Estimates from a network trained on simulations for materials that may not exist

With ML-r2SCAN+rVV10, we obtain for BaGa5 [Pmm2] a formation energy of -0.4 eV per atom. With ML-DFT (r2SCAN), we obtain for intermetallic Sc<sub>8</sub>Rh<sub>2</sub>Au [I422] a plasma frequency of 1.6 eV. Calculations on amorphous Y0.6Ti0.4O1.7 on Si with ML-r2SCAN with hybrid band edges (remark: a learned potential made the glass; this method failed a lab check) yield an electron barrier of 1.0 eV. Calculations on a (10-13)-oriented surface of CrTeF [P-3m1] (from the bulk band edges) with ML-r2SCAN+rVV10 yield an ionization potential of 5.1 eV. Calculations on P6/mmm YSi2(10-11) on Fm-3m Pd(110) with ML-r2SCAN+rVV10 (remark: this method failed a lab check) yield a work of separation of 4.3 J/m². With ML-DFT (r2SCAN), we obtain for the (320) surface of CdGeP2 [Pna21] an ionization potential of 5.4 eV. With ML-r2SCAN+rVV10, we obtain for melt-quenched amorphous Se<sub>50</sub>Te<sub>23</sub>P<sub>17</sub>In<sub>10</sub> (remark: a learned potential made the glass) a Young's modulus of 19 GPa. Calculations on a dilute Nb solute in Ga [Fm-3m] with ML-DFT (r2SCAN) yield a heat of solution from its element of -0.5 eV.